Q: What does ML-r²SCAN+rVV10 give for AuS2O6Cl2 (space group C2/c)?
A: The conduction-band effective mass is 9.0 m0.

Task: estimate the ML-r²SCAN+rVV10 result for GaV5F24 (space group P-1).
Answer: conduction-band effective mass 19.2 m0

Task: estimate the ML-r²SCAN+rVV10 result for SeI4 (space group C2/c).
Answer: conduction-band effective mass 0.80 m0

Task: estimate the ML-r²SCAN+rVV10 result for Bi2TeSe2 (space group Immm).
Answer: conduction-band effective mass 0.143 m0

Q: What does ML-r²SCAN+rVV10 give for Cs3In3I2N4 (space group P-1)?
A: The conduction-band effective mass is 0.45 m0.

Q: What does ML-r²SCAN+rVV10 give for Cs5HBr4 (space group R3m)?
A: The conduction-band effective mass is 0.64 m0.

Task: estimate the ML-r2SCAN result for Ca3Ac2La4Pb3O18 (space group P-1).
Answer: conduction-band effective mass 0.68 m0

Q: What does ML-r²SCAN+rVV10 give for KTl2SbCl6 (space group R3)?
A: The conduction-band effective mass is 1.65 m0.